Neural-network predictions:

compound & symmetry & theory & n-type DOS effective mass [m_0] \\
\hline
MoH17C15I2O4 & P3221 & ML-r2SCAN meta-GGA & 10.5 \\